the orthorhombic YGe (111)/tetragonal AgInS2 (101) contact was studied in ML-r2SCAN+rVV10 with HSE06 band edges (remark: this method failed a lab check), where its n-type barrier height equals 0.03 eV.